Read every value below as a machine-learned estimate of what the stated method would give, not as a calculation or measurement. Some random noise has been added.

Question: For the Si-on-S substitution with the W_i defect as its nearest neighbour in WS2 (P63/mmc) (remark: all defects neutral), what is the defect-defect binding energy in ML-estimated HSE06? Answer: 2.3 eV.
As for the Sr_Si substitutional defect in the first coordination shell of interstitial N in β-Si3N4, the pair dissociation energy (energy needed to split the neutral pair into isolated neutral defects) with ML-estimated HSE06 comes out at 3.7 eV.
Within the ML-estimated HSE06 approximation, the binding energy for a pair of adjacent defects in zinc-blende ZnS comprising an extra Mn atom between lattice sites and an extra Mn atom between lattice sites (remark: all defects neutral) takes the value 2.4 eV.
Applied to one Cr atom in place of a host Zn atom and substitutional Ni on the Zn site in adjacent positions in the zinc-blende ZnTe lattice, ML-estimated HSE06 gives the neutral binding energy (referenced to the two isolated neutral defects, positive if pairing is favoured) as 1.0 eV.
The defect binding energy (pair and separate parts all uncharged, positive means bound) for the nearest-neighbour pair of the Au interstitial and one B atom in an interstitial position in diamond, according to ML-estimated HSE06, is 3.0 eV.
System: substitutional C on the P site next to a single P vacancy in zinc-blende GaP; functional: ML-estimated HSE06; pair binding strength (energy by which the neutral pair lies below its separate neutral constituents): 2.0 eV.
